Learned estimates of DFT results for materials that may not exist

ML-r2SCAN run on Nb6Zn2GaB12Mo3 (space group Amm2) finished: plasma frequency = 3.33 eV
ML-r2SCAN run on AlSiO3(OH) (space group Cc) finished: electronic part of the relative permittivity at the r²SCAN level = 2.64
ML-r2SCAN run on Tm6RuO12 (space group C2221), (510) surface finished: electron work function = 5.70 eV
ML-r2SCAN run on TaLuO4 (space group Pnc2) finished: effective mass (holes) = 3.4 m_0